Approximate values from a learned model

We ran ML-r²SCAN on the Rh3Si–a-HfO2 interface, with 7 interfacial O atoms per nm² (remark: a learned potential made the glass) and found that its unrelaxed work of separation is 2.73 J/m².